Within an ML model of a learned potential, melt-quenched amorphous Si20.9Ta12.4Y2.1O42N22.6 is found to have a density of 4.78 g/cm³.

the LaGa0.25Y0.75O3–BaSnO3 heterointerface, (001) orientation, at the in-plane lattice constant of KTa0.75Sb0.25O3 was studied in an ML model of a dielectric-dependent hybrid + spin-orbit coupling (remark: this method failed a lab check), where its electron barrier from the first layer into the second equals -3.59 eV.